Surrogate-model predictions

a Ni3S2(10-11)/Ta2C(0001) junction was studied in ML-estimated r2SCAN+rVV10, where its interface separation energy equals 3.7 J m-2.